an ML model of the study of a defect (r2SCAN, against HSE06's band edges) predicts that N_i in Ba4OSe3 [Pmm2] (remark: further charges may be stable) has a defect's formation energy in mid-gap, under the growth that favours it of 2.21 eV.

ML-DFT (r2SCAN) predicts that amorphous SiO2/HfO2 with an oxide layer of 50% Dy and 50% Tm (remark: a learned potential made the glass; this method failed a lab check; the HfO2 is largely crystalline) has a threshold shift of -0.316 V.

ML-DFT (r2SCAN) predicts that PdHf2O6 [P21/c] (at 300 K) has an isotopically pure lattice thermal conductivity of 8.8 W/(m K).

ML-hybrid DFT (HSE06) predicts that Ca2MnVH6 [P1] has an electronic permittivity of 6.22.